All results below come from a machine-learned surrogate that estimates what the named method would give; none is a calculation or measurement. Some random noise has been added.

The surrogate r2SCAN data give the relaxed adhesion energy (work per area to split the interface, minimized over which surface keeps the impurity) for a film of Cd(0001) on anti-rutile-type Ti2N(110) with Cl at a dose of 1.2e15 cm^-2 at the interface (remark: not checked against measurements) as 0.51 J/m2.
In surrogate r2SCAN+rVV10, the relaxed work of separation (impurity left on the energetically preferred surface) associated with the Pd(111)/rutile-type OsO2(110) stack with B impurities at 3.3e14 cm⁻² between the layers (remark: this method has passed no lab check, and failed one on pairs that react) is about 2.5 J/m².
The surrogate r2SCAN+rVV10 result for the work of separation (relaxed, with the impurity staying on whichever surface gives the lower energy) of Nb2O5(111) (B-type pentoxide structure) coated with Bi(0001), with H at a coverage of 0.33 ML at the boundary (remark: this method failed a lab check: a work of adhesion's change between two substrates) is 0.5 J/m².
The surrogate r2SCAN+rVV10 data give the relaxed work of separation (cost per unit area of detaching the film, with the impurity on the more favourable face) for a film of Fe(110) on Pt-ended PtCoO2(0001) (delafossite structure) with Cl at a coverage of 0.58 ML at the interface (remark: this method has passed no lab check, and failed one on pairs that react) as 1.6 J/m2.
Modelling Cu(001)/pseudobrookite-type Ta3N5(110) with a sheet density of 1.3e15 Al atoms per cm² between film and substrate (remark: this method failed its lab check) with surrogate r2SCAN+rVV10, one finds that the work of separation (relaxed separated slabs minus the joined interface, per unit area, with the impurity on its preferred side) is 1.45 J/m2.
What does surrogate r2SCAN+rVV10 give for the relaxed work of separation of FeB-type HfSi(210) coated with Sn(100), with Mn at 6.6 atoms per nm² at the boundary (remark: this method has passed no lab check, and failed one on pairs that react)? about 2.54 J/m2.
Surrogate r2SCAN+rVV10 | the Ru(0001)/C-ended WC(0001) (tungsten carbide structure) interface after the addition of B at a dose of 6.8e14 cm^-2 (remark: this method has passed no lab check, and failed one on pairs that react) | work of separation after relaxation | about 3.1 J/m²
In the surrogate r2SCAN description of the Ta(110)/rock salt-type TiN(001) interface after the addition of Cr impurities at 2.2e14 cm⁻² (remark: not checked against measurements), the relaxed work of separation is 2.2 J/m².
Entry for CoAl(110) deposited over 1.2e15 atoms/cm² of B on Ta-ended TaN(10-11) (tungsten carbide structure) (remark: not checked against measurements): surrogate r2SCAN relaxed separation energy per unit area = 3.9 J/m².
As for the Cd(0001)/LiNbO3(11-20) (lithium niobate structure) interface after the addition of 6.1e14 C atoms per square centimetre (remark: not checked against measurements), the work of separation with surrogate r2SCAN comes out at 0.4 J/m².
The surrogate r2SCAN number for the relaxed interfacial work of separation of the Cr(110)-on-NiGe(210) (MnP structure) interface carrying 12.0 Cl atoms per square nanometre (remark: not checked against measurements) is 0.0 J/m2.
